Formula & Symmetry & System & Functional & Remark & Acceptor ionization energy (0/-) [eV] \\
\hline
barium gold tin sulfide (BaAu$_{2}$SnS$_{4}$) & C222$_{1}$ & hydrogen interstitial defect (H$_\text{i}$) & ML-r2SCAN+rVV10 with HSE06 band edges & further charges may be stable & 0.94 \\
Ag2ZnSiTe4 & I-4 & S on Si's site & ML-r2SCAN+rVV10 with HSE06 band edges & further charges may be stable & 0.91 \\
WSe2 & R3m & Mg on W's site & ML-hybrid DFT (HSE06) & further charges may be stable & 0.37 \\
BeCr4HgSe8 & Fd-3m & Se vacancy & ML-hybrid DFT (HSE06) & further charges may be stable & 1.07 \\
AlGeNaSe$_{4}$ & R$\bar{3}$ & germanium vacancy (V$_\text{Ge}$) & ML-DD-RSH-CAM & further charges may be stable & 2.36 \\
Cd$_{2}$Ge$_{5}$N$_{4}$O$_{6}$ & P2$_{1}$ & germanium self-interstitial (Ge$_\text{i}$) & ML-hybrid DFT (HSE06) & further charges may be stable & 3.32 \\
InF3 & R-3c & Mg on In's site & ML-hybrid DFT (HSE06) & further charges may be stable & 1.41 \\
ZnBrF & P4/nmm & Br vacancy & ML-DD-RSH-CAM & further charges may be stable & 5.11 \\
AuNaNp$_{4}$O$_{12}$ & P1 & sodium vacancy (V$_\text{Na}$) & ML-hybrid DFT (HSE06) & further charges may be stable & 0.43 \\
BGaS$_{3}$ & Pnma & gallium antisite on the boron site (Ga$_\text{B}$) & ML-r2SCAN with HSE06 band edges & further charges may be stable & 2.87 \\
Hf2Se3Te & P3m1 & Te on Hf's site & ML-r2SCAN+rVV10 with HSE06 band edges & further charges may be stable & 0.63 \\
HfSe$_{3}$ (hafnium triselenide) & P2$_{1}$/m & nitrogen on the selenium site (N$_\text{Se}$) & ML-r2SCAN+rVV10 with HSE06 band edges & further charges may be stable & 0.39 \\
Am(CO3)F & P-62m & F vacancy & ML-hybrid DFT (HSE06) & further charges may be stable & 3.55 \\
H$_{4}$KLiN$_{2}$O$_{6}$S$_{2}$ & P2$_{1}$ & lithium vacancy (V$_\text{Li}$) & ML-r2SCAN with HSE06 band edges & further charges may be stable & 2.07 \\
CuInGeSe4 & I-4 & Cr on In's site & ML-r2SCAN+rVV10 with HSE06 band edges & further charges may be stable & 1.14 \\
As$_{2}$Bi$_{2}$Se$_{3}$Y$_{2}$ & P$\bar{3}$m1 & yttrium self-interstitial (Y$_\text{i}$) & ML-hybrid DFT (HSE06) & further charges may be stable & 1.03 \\
HfO2 & P3221 & Fe on Hf's site & ML-PBE0 & further charges may be stable & 1.12 \\
ZnWO4 & P2/c & Ni on W's site & ML-DD-RSH-CAM & further charges may be stable & 2.09 \\
BaCu$_{6}$Ge$_{2}$S$_{8}$ & Pbcm & phosphorus on the sulfur site (P$_\text{S}$) & ML-DD-RSH-CAM & further charges may be stable & 0.91 \\
KSi & C2/c & Si vacancy & ML-DD-RSH-CAM & further charges may be stable & 2.03 \\
ordered Ga$_{0.5}$Al$_{1.5}$O$_{3}$ & R$\bar{3}$ & nitrogen on the oxygen site (N$_\text{O}$) & ML-hybrid DFT (HSE06) & further charges may be stable & 2.67 \\
K3BAs2 & C2/c & Be on B's site & ML-hybrid DFT (HSE06) & further charges may be stable & 0.76 \\
barium calcium europium fluoride (Ba$_{4}$Ca$_{7}$EuF$_{32}$) & C2/m & vanadium on the barium site & ML-r2SCAN with HSE06 band edges & further charges may be stable & 2.88 \\
AsO$_{9}$W$_{2}$Y & C2/c & arsenic antisite on the yttrium site (As$_\text{Y}$) & ML-hybrid DFT (HSE06) & further charges may be stable & 4.05 \\